| crystal | space group | system | method | remark | result |
|---|---|---|---|---|---|
| Sr₃BiO₃Cl₃ | Pnma | T = 300 K | ML-r2SCAN | - | lattice thermal conductivity in 100 nm grains 0.84 W/(m K) |
| CuFe₂WN₄ | I-4 | - | ML-r2SCAN | - | Young's modulus 124 GPa |
| Ag₂InSnSe₄ | I-42m | - | ML-r2SCAN+rVV10 | - | reflectance (633 nm) 23.4 % |
| In₃Sb₄Rh₃Se₄ | P4/mmm | - | ML-r2SCAN | - | elastic constant (C66) 50.7 GPa |
| FeCoGa | P-62m | - | ML-r2SCAN | - | widest phonon gap 0 cm-1 |
| BeB2O4 | P21/c | - | ML-r2SCAN | - | hole polaron mass 5.8 m_e |
| YAuPt₂Ga₂ | P-3m1 | - | ML-r2SCAN | - | universal anisotropy index 0.89 |
| CaPdNp | Pnma | - | ML-r2SCAN | - | elastic constant (C44) 26.6 GPa |
| MgAl₇Cu₃RuF₂ | I4/mmm | - | ML-r2SCAN | - | interband ε2 (0.5 eV) 51 |
| Ta₂Mn₁₃Pd₈B₆ | Fm-3m | - | ML-r2SCAN | - | cohesive energy 4.72 eV/atom |
| Zn₂AlO₃I | P-31m | - | ML-r2SCAN+U+rVV10 | - | electron mass (in the ab plane) 0.29 m_e |
| Ba4RhTe2O10 | Cmc21 | - | ML-r2SCAN | - | Poisson ratio 0.300 |
| MgSnO₃ | P2₁/c | (001) surface plane, from the bulk band edges | ML-r2SCAN | - | electron affinity 4.38 eV |
| MgCr₅S₈ | I-4m2 | nitrogen dopant on a chromium site (NCr) | ML-r2SCAN+rVV10 with HSE06 band edges | further charges may be stable | transition level below conduction band (0/-1) 0.51 eV |
| Y₈CAs₃S₃ | R-3m | - | ML-r2SCAN | - | density 4.94 g/cm³ |
| BaSeO₃ | P2₁/m | - | ML-r2SCAN | - | hydrostatic bulk modulus 47 GPa |